The ruthenium–yttrium anti-site defect pair in orthorhombic Y₅RuSi₂ (yttrium ruthenium silicide) (Pbam, No. 55) (charge: 0) was studied in ML-r2SCAN+rVV10, where its close anti-site pair energy equals 3.83 eV.
The hafnium–scandium anti-site defect pair in tetragonal Hf₄ScN₄ (hafnium scandium nitride) (I4/m, No. 87) (charge: 0) was studied in ML-r2SCAN meta-GGA, where its close anti-site pair energy equals 0.08 eV.
Within ML-r2SCAN meta-GGA, the arsenic–nickel anti-site defect pair in cubic NiAgAsZn (F-43m, No. 216) (charge: 0) is found to have a close anti-site pair energy of 1.44 eV.
The copper–indium anti-site defect pair in tetragonal CuInSi₂P₄ (I-4, No. 82) (charge: 0) was studied in ML-r2SCAN+rVV10, where its close anti-site pair energy equals 0.98 eV.
The manganese–zirconium anti-site defect pair in hexagonal Zr₆MnSe₂ (zirconium manganese selenide) (P6₃mc, No. 186) (charge: 0) was studied in ML-r2SCAN+rVV10, where its close anti-site pair energy equals 1.49 eV.
The gold–tantalum anti-site defect pair in orthorhombic TaAu₂ intermetallic (Immm, No. 71) (charge: 0) was studied in ML-r2SCAN meta-GGA, where its close anti-site pair energy equals 1.86 eV.
Within ML-r2SCAN meta-GGA, the terbium–platinum anti-site defect pair in rhombohedral TbPtGe (terbium platinum germanide) (R-3, No. 148) (charge: 0) is found to have a close anti-site pair energy of 3.79 eV.
Within ML-r2SCAN meta-GGA, the sodium–uranium anti-site defect pair in rhombohedral Na₆UO₆ (sodium uranium oxide) (R-3m, No. 166) (charge: 0) is found to have a close anti-site pair energy of 4.60 eV.
Within ML-r2SCAN meta-GGA, Pt and Ca on each other's sites in Ca5Hf2Pt2N4 (I4/mmm) (charge: 0) is found to have a close anti-site pair energy of 4.35 eV.
Within ML-r2SCAN+U, the silicon–platinum anti-site defect pair in monoclinic PtSi₁₅O₃₂ (C2/m, No. 12) (charge: 0) is found to have a close anti-site pair energy of 1.68 eV.
Within ML-r2SCAN meta-GGA, the germanium–niobium anti-site defect pair in tetragonal Nb₂Ge (niobium germanide) (I4/mcm, No. 140) (charge: 0) is found to have a close anti-site pair energy of 3.52 eV.
The vanadium–germanium anti-site defect pair in tetragonal V₅Ge₄ (vanadium germanide) (P4₁2₁2, No. 92) (charge: 0) was studied in ML-r2SCAN meta-GGA, where its close anti-site pair energy equals 2.45 eV.
Within ML-r2SCAN meta-GGA, the lanthanum–calcium anti-site defect pair in cubic Ca₄La₆O₁₂Te (I-43m, No. 217) (charge: 0) is found to have a close anti-site pair energy of 0.18 eV.
The carbon–nitrogen anti-site defect pair in hexagonal C₃H₈ClNO₄ (P6₃/mmc, No. 194) (charge: 0) was studied in ML-r2SCAN meta-GGA, where its close anti-site pair energy equals 1.65 eV.
Within ML-r2SCAN meta-GGA, Cr and Fe on each other's sites in FeCr2Te4 (Fd-3m) (charge: 0) is found to have a close anti-site pair energy of 0.63 eV.
Within ML-r2SCAN meta-GGA, the silver–titanium anti-site defect pair in hexagonal TiAg₂ intermetallic (P6₄22, No. 181) (charge: 0) is found to have a close anti-site pair energy of 0.78 eV.